Surrogate-model predictions

[ML-estimated HSE06 hybrid DFT] baddeleyite (zirconia), (Ag_Zr + Sr_Zr) complex: pair binding energy ((Ag_Zr–Sr_Zr)[0] formed from Ag_Zr[0] + Sr_Zr[0], positive = bound) = 1.1 eV
[ML-predicted HSE06 hybrid DFT] 2H-molybdenum disulfide, (Sc_Mo + Fe_i) complex: pair binding energy ((Sc_Mo–Fe_i)[0] formed from Sc_Mo[-] + Fe_i[+], positive = bound) = 1.6 eV
[ML-estimated HSE06 hybrid DFT] HfZrO4 (Pc), Mg on Zr's site next to interstitial H, an ordered alloy (remark: shallow levels aren't counted): (3-/-) CTL above the VBM = 4.44 eV
[ML-r2SCAN meta-GGA] gallium antimonide (GaSb), hafnium diffusing interstitially, +2 charge state: migration barrier = 1.41 eV
[estimated r2SCAN meta-GGA] aluminum nitride (AlN), iodine diffusing interstitially, +1 charge state: migration barrier = 1.55 eV
[ML-estimated HSE06 hybrid DFT] monoclinic HfO2 (P21/c), Al on Hf's site next to Li on Hf's site: pair binding energy ((Al_Hf–Li_Hf)[4-] formed from Al_Hf[-] + Li_Hf[3-], positive = bound) = -0.17 eV
[ML-r2SCAN meta-GGA] SnO2 (P42/mnm), Ta migration by the interstitial mechanism, rutile, charge +2: migration barrier = 1.2 eV
[estimated HSE06 hybrid DFT] β-silicon carbide, (Al_Si + O_i) complex: pair binding energy (neutral pair from neutral constituents, positive = bound) = 1.13 eV
[ML-predicted HSE06 hybrid DFT] cubic scandium oxide (Ia-3), (C_O + In_Sc) complex (remark: shallow levels aren't counted): (2-/-) CTL above the VBM = 3.45 eV
[estimated HSE06 hybrid DFT] silicon (Si), (Ag_Si + P_Si) complex: pair binding energy ((Ag_Si–P_Si)[+] formed from Ag_Si[0] + P_Si[+], positive = bound) = 0.68 eV
[ML-r2SCAN meta-GGA] magnesium oxide (MgO), diffusion of the Y_Mg-V_Mg complex, -1 charge state: migration barrier = 2.93 eV
[estimated HSE06 hybrid DFT] ZrSiO4 (I41/amd), Be on Zr's site next to Re on Zr's site (remark: shallow levels aren't counted): (2-/-) CTL below the CBM = 1.88 eV
[estimated HSE06 hybrid DFT] β-gallium oxide, (La_Ga + Mn_Ga) complex: pair binding energy (neutral pair from neutral constituents, positive = bound) = 0.22 eV
[estimated r2SCAN meta-GGA] aluminum arsenide (AlAs), tin diffusing interstitially, neutral: migration barrier = 1.08 eV
[ML-r2SCAN meta-GGA] Y3Al5O12 (Ia-3d), C migration by the interstitial mechanism, garnet, charge +4: migration barrier = 1.45 eV
[ML-predicted HSE06 hybrid DFT] quartz (silica) (P3221), (N_O + Be_i) complex: pair binding energy ((N_O–Be_i)[+] formed from N_O[-] + Be_i[2+], positive = bound) = 4.05 eV
[estimated HSE06 hybrid DFT] wurtzite GaN (P63mc), F on N's site next to a vacancy of N (remark: shallow levels aren't counted): (0/+) CTL above the VBM = 2.98 eV
[surrogate HSE06 hybrid DFT] CuAu-I ordered InGaAs2 (P-4m2), B on Ga's site next to Si on In's site, an ordered alloy: pair binding energy ((B_Ga–Si_In)[+] formed from B_Ga[0] + Si_In[+], positive = bound) = -0.13 eV
[ML-estimated HSE06 hybrid DFT] indium phosphide (InP), diffusion of the Ga_P-V_P complex, +1 charge state: migration barrier = 2.33 eV
[estimated r2SCAN meta-GGA] titanium dioxide (TiO2) (P42/mnm), platinum diffusing interstitially, rutile, neutral: migration barrier = 1.12 eV
[ML-estimated r2SCAN meta-GGA] zinc oxide (ZnO), ruthenium diffusing interstitially, +3 charge state: migration barrier = 1.29 eV
[ML-HSE06 hybrid DFT] hexagonal lanthanum oxide (P-3m1), (Re_La + Li_i) complex (remark: shallow levels aren't counted): (3+/4+) CTL above the VBM = 1.72 eV
[surrogate HSE06 hybrid DFT] boron nitride (BN) (F-43m), (K_i + N_i) complex (remark: shallow levels aren't counted): (0/+) CTL above the VBM = 2.14 eV
[ML-estimated HSE06 hybrid DFT] IGZO (InGaZnO4) (P2/m), (Sc_Zn + F_i) complex, an ordered alloy (remark: shallow levels aren't counted): (+/2+) CTL above the VBM = 0.01 eV